A fitted model's guesses for known or invented materials.

The (112) surface of PbSc2MoO8 in Cmmm was studied in ML-r2SCAN+U, where its predicted surface gap equals 1.27 eV. The (101) surface of KRbTiAlBiO6 in C2/c was studied in ML-r²SCAN, where its predicted surface gap equals 3.03 eV. The (010) surface of Al3AsP2 in Cc was studied in ML-r2SCAN+rVV10, where its predicted surface gap equals 1.46 eV. The (10-14) surface of VBO3 in R-3c was studied in ML-r2SCAN+U, where its predicted surface gap equals 1.14 eV. Within ML-r²SCAN, the (001) surface of Bi2Ga8O15 in P-1 is found to have a predicted surface gap of 3.28 eV. Within ML-r2SCAN+U+rVV10, the (100) surface of MgInCl3 in P-1 is found to have a predicted surface gap of 3.27 eV. The (101) surface of sodium tungstate in Pnma was studied in ML-r²SCAN, where its predicted surface gap equals 4.75 eV. The (10-1) surface of Ga2(ZrO3)3 in P21/c was studied in ML-r²SCAN, where its predicted surface gap equals 3.92 eV. Within ML-r²SCAN, the (021) surface of BaNi3O4 in Cmmm is found to have a predicted surface gap of 0.77 eV. Within ML-r²SCAN, the (100) surface of Sr2YAlO5 in P21/c is found to have a predicted surface gap of 3.66 eV. Within ML-r2SCAN+rVV10, the (110) surface of Cs6B9AsP10 in P4bm is found to have a predicted surface gap of 1.39 eV. The (0001) surface of Sr3La4O9 in R32 was studied in ML-r²SCAN, where its predicted surface gap equals 2.05 eV. The (0001) surface of Ca3GaN3 in P63/m was studied in ML-r²SCAN, where its predicted surface gap equals 1.09 eV. Within ML-r²SCAN, the (101) surface of B4Hf3O12 in Pnma is found to have a predicted surface gap of 4.42 eV. The (001) surface of CaBiGaS3 in P21/m was studied in ML-r²SCAN, where its predicted surface gap equals 1.22 eV. Within ML-r2SCAN+rVV10, the (101) surface of Ba2MnTe3 in Pnma is found to have a predicted surface gap of 1.32 eV. The (10-2) surface of CoPS in P21/c was studied in ML-r²SCAN, where its predicted surface gap equals 0.31 eV. Within ML-r2SCAN+U+rVV10, the (001) surface of Mn(OH)F in Pnma is found to have a predicted surface gap of 2.86 eV. The (001) surface of barium magnesium fluoride in Cmcm was studied in ML-r²SCAN, where its predicted surface gap equals 6.85 eV. The (001) surface of Sr2ZnF6 in Cmce was studied in ML-r²SCAN, where its predicted surface gap equals 5.35 eV. Within ML-r2SCAN+rVV10, the (100) surface of Rb2Nb3O5Cl7 in C2/c is found to have a predicted surface gap of 2.79 eV. The (102) surface of BeMg3Se4 in I-42m was studied in ML-r2SCAN+rVV10, where its predicted surface gap equals 3.31 eV. The (010) surface of LaNiO4 in P2/c was studied in ML-r²SCAN, where its predicted surface gap equals 0.59 eV. The (11-20) surface of W5Se4S6 in R3m was studied in ML-r²SCAN, where its predicted surface gap equals 0.13 eV.